Surrogate-model predictions

Crystal & System & Method & Remark & Transition level below conduction band (+2/+1) [eV] \\
\hline
monoclinic HfO$_{2}$ & complex formed by a vanadium interstitial defect and a substitutional P impurity at the O site & ML-estimated DFT-HSE06 & shallow levels aren't counted & 2.73 \\